Machine-learning estimates, not calculations

| crystal | symmetry | case | theory | hopping barrier for long-range diffusion [eV] |
|---|---|---|---|---|
| HfO2 | Pca21 | vacancy-mediated arsenic diffusion, polar orthorhombic, on O's site, paired with a vacancy of O, charge -1 | surrogate HSE06 | 3.12 |